{"compound": "Mg4Ru", "space_group": "I4/m", "method": "ML-DFT-r2SCAN", "predicted band gap [eV]": 0.00}